formula	space group	system	method	remark	result
RhCu2Zn6	C2/m, #12	-	ML-r2SCAN	-	intraband plasma frequency 6.25 eV
C9H13N5O5	P21	-	ML-r2SCAN	-	hole mass 11.5 m_0
Pr3HfAs2F7	P6_3/mmc, #194	-	ML-r2SCAN	-	high-frequency dielectric constant 7.90
crystalline PtZn on amorphous HfO2	-	-	ML-r2SCAN	a learned potential made the glass	work of separation with slabs frozen at the interface geometry 1.38 J/m²
amorphous Hf0.76Al0.24O1.74N0.09	-	-	ML-r2SCAN+rVV10	a learned potential made the glass	E_form -3.51 eV per atom
Au(110)/NiAl(110), lattice match 3	-	-	ML-r2SCAN+rVV10	this method failed a lab check	ideal work of separation 2.79 J/m²
BaRhPtZn2	I-4m2	(001) surface	ML-r2SCAN	-	work function φ 1.75 eV
CuInSnS4	Imma	-	ML-r2SCAN	-	high-frequency dielectric constant 8.7
amorphous Ga13Se50Te37	-	-	an ML model of a learned potential	-	mass density ρm 4.97 g/cc
Ca2GaSbO6	P21/c	-	ML-r2SCAN	-	εs 15.7
VP4	C2/c, #15	migration of the P vacancy, path: the easiest	ML-r2SCAN on a learned potential's paths	-	migration barrier 0.57 eV
YBiGaAlO6	P2_1, #4	-	ML-r2SCAN	-	electronic part of the relative permittivity at the r²SCAN level 4.93
Zn2Si2AsP3	C2, #5	point defect Pd_{P}, in the growth that favours it most	ML-r2SCAN with HSE06 band edges	further charges may be stable	formation energy for EF in the middle of the band gap 2.17 eV
largely disordered NbPt on amorphous SiO2	-	-	ML-r2SCAN	a learned potential made the glass	work of separation with slabs frozen at the interface geometry 2.06 J/m²
amorphous As21Se17S62	-	-	an ML model of a learned potential	-	mass density ρm 2.86 g/cc
Y2Se5O13	P-1, #2	-	ML-r2SCAN	without LO-TO splitting	highest Γ-point phonon frequency 924 cm^-1
Mg3Pt4Sb	R-3m, #166	-	ML-r2SCAN+rVV10	-	K0 140 GPa
CuMn2AlO6	C2/m, #12	-	ML-r2SCAN+U	-	shear modulus of elasticity 39.2 GPa
CaHfO3/PbZrO3 heterojunction, (001) orientation, at the in-plane lattice constant of KNbO3	-	-	an ML model of a dielectric-dependent hybrid + SOC	this method failed a lab check	VBM of CaHfO3 relative to PbZrO3 -1.16 eV
Ca4YO(BO3)3	Cm, #8	-	ML-r2SCAN	-	hole mass 3.14 m_0
GaP0.4375As0.5625/Al0.875Ga0.125As0.8125P0.1875 heterojunction, (001) orientation, at the in-plane lattice constant of GaAs	-	-	ML-HSE06 + SOC	this method failed a lab check	VBM of GaAs0.5625P0.4375 relative to Al0.875Ga0.125As0.8125P0.1875 0.45 eV
Ti11B18C2	P-6m2, #187	-	ML-HSE06	-	predicted band gap 0.00 eV
Al0.5625In0.4375As/AlSb heterojunction, (001) orientation, at the in-plane lattice constant of GaSb	-	-	ML-HSE06 + SOC	this method failed a lab check	VBM of In0.4375Al0.5625As relative to AlSb -0.34 eV
Lu2ZnO4	Fd-3m	(111) surface	ML-r2SCAN	-	E_vac − E_VBM 4.27 eV
(11-1) SnSi surface	P2_1/m, #11	-	ML-r2SCAN	-	work function φ 4.50 eV
amorphous H51N20Zn16B13 (2.153 g/cm3)	-	-	ML-r2SCAN+rVV10	a learned potential made the glass	Young's modulus of elasticity 120 GPa
SrMg3(P2O7)2	P21/c	-	ML-r2SCAN	-	electron effective mass m* 0.49 m_0
Y12Ti2Ni9Ru	C222, #21	-	ML-r2SCAN	-	K0 78 GPa
MgBeSi2As4	I-4, #82	point defect Sb_{As}, in the growth that favours it most	ML-r2SCAN with HSE06 band edges	further charges may be stable	formation energy for EF in the middle of the band gap 0.37 eV
Au(111)/Nb2O5(100)	-	-	ML-r2SCAN+rVV10	this method failed a lab check	ideal work of separation 0.57 J/m²
HfZrC2	P-3m1, #164	-	ML-r2SCAN, quasi-harmonic to first order	-	direction-averaged linear expansion coefficient αL(300 K) computed with the r2SCAN functional 5.7 ppm/K
(111) HfFe4Al surface	F-43m, #216	-	ML-RPBE	-	E_ads(S) from RPBE -2.52 eV